Machine-learning estimates, not calculations

Cmcm NiB(111) on Fddd TiSi2(111) by ML-estimated r²SCAN+rVV10 → W_sep 2.3 J m-2
CrB (010)/SrTiO3 (110) by ML-estimated r²SCAN+rVV10 (remark: this method failed a lab check: work of separation) → W_sep 1.9 J m-2
Ni (001) bonded to K-terminated KMgF3 (001) by ML-estimated r²SCAN+rVV10 (remark: this method failed a lab check: a work of adhesion's change between two substrates) → W_sep 0.4 J m-2
Cu6Sn5 (100)/Pd (111) by ML-estimated r²SCAN+rVV10 → W_sep 3.2 J m-2
YbSi2 (10-11)/ZnCl2 (100) by ML-estimated r²SCAN+rVV10 (remark: this method failed a lab check: work of separation) → W_sep 1 J m-2
SrPd5 (10-10)/Mo5Ge3 (101) by ML-estimated r²SCAN+rVV10 → W_sep 3.7 J m-2
Sr4P2O (001)/GaPO4 (10-12) by ML-estimated r²SCAN+rVV10 → W_sep 1.7 J m-2
Zr5Si3 (10-10)/NdGaO3 (001) by ML-estimated r²SCAN+rVV10 (remark: this method failed a lab check: work of separation) → W_sep 3.1 J m-2
MoSi2 (001)/K3OI (100) by ML-estimated r²SCAN+rVV10 (remark: this method failed a lab check: work of separation) → W_sep 1.6 J m-2
P4/mmm FePt(101) on Pm-3m TlBr(100) by ML-estimated r²SCAN+rVV10 (remark: this method failed a lab check: work of separation) → W_sep 0.5 J m-2
BaMoO3 (111)/LiCoO2 (0001) by ML-estimated r²SCAN+rVV10 (remark: this method failed a lab check: work of separation) → W_sep 2.5 J m-2
Li (100)/AlF3 (10-11) by ML-estimated r²SCAN+rVV10 (remark: this method failed a lab check: work of separation) → W_sep 1.4 J m-2
Ni (100)/Bi2Ir2O7 (111) by ML-estimated r²SCAN+rVV10 → W_sep 2.7 J m-2
Nb3Sn (110)/HfSi2 (001) by ML-estimated r²SCAN+rVV10 → W_sep 4.2 J m-2
NbGa3 (101)/TiSe (10-10) by ML-estimated r²SCAN+rVV10 → W_sep 1.6 J m-2
SrPd5 (11-21)/Ni3C (01-12) by ML-estimated r²SCAN+rVV10 → W_sep 3.5 J m-2
Co (0001) bonded to Ti-terminated Ti2SnC (0001) by ML-estimated r²SCAN+rVV10 (remark: this method has passed no lab check, and failed one on pairs that react) → W_sep 4.9 J m-2
Ce (111) bonded to NiGe (011) by ML-estimated r²SCAN+rVV10 (remark: this method has passed no lab check, and failed one on pairs that react) → W_sep 3.1 J m-2
MnPd (001)/SrTiO3 (100) by ML-estimated r²SCAN+rVV10 (remark: this method failed a lab check: work of separation) → W_sep 2.4 J m-2
TiGa3 (101)/ThN (100) by ML-estimated r²SCAN+rVV10 → W_sep 1.9 J m-2
Al (110)/Ho (10-10) by ML-estimated r²SCAN+rVV10 → W_sep 2.7 J m-2
Im-3m W(100) on Pm-3m TlBr(110) by ML-estimated r²SCAN+rVV10 (remark: this method failed a lab check: work of separation) → W_sep 1.5 J m-2
Fm-3m NaI(100) on P212121 BaSiO3(001) by ML-estimated r²SCAN+rVV10 → W_sep 0.5 J m-2
Pm-3m NdB6(111) on Fm-3m Au(100) by ML-estimated r²SCAN+rVV10 → W_sep 1.9 J m-2
Fm-3m NbN(100) on Pm-3m NbRh3(100) by ML-estimated r²SCAN+rVV10 → W_sep 3.4 J m-2
Fm-3m YP(100) on R-3m NaHoS2(10-14) by ML-estimated r²SCAN+rVV10 (remark: this method failed a lab check: work of separation) → W_sep 1.3 J m-2
Be(0001) on B-ended W2B(001) (CuAl2 structure) by ML-estimated r²SCAN+rVV10 (remark: this method has passed no lab check, and failed one on pairs that react) → W_sep 3.5 J m-2
AuSn (0001)/YB6 (111) by ML-estimated r²SCAN+rVV10 → W_sep 1.6 J m-2
I-42m Ag2ZnSnS4(001) on Fm-3m BaO(100) by ML-estimated r²SCAN+rVV10 → W_sep 0.8 J m-2
Li2Se (111)/Li3P (0001) by ML-estimated r²SCAN+rVV10 → W_sep 1 J m-2
SiO2 (110) (I-42d)/RuAl2 (111) by ML-estimated r²SCAN+rVV10 → W_sep 1.9 J m-2
Ca (111) bonded to Li2CO3 (001) by ML-estimated r²SCAN+rVV10 (remark: this method failed a lab check: a work of adhesion's change between two substrates) → W_sep 0.5 J m-2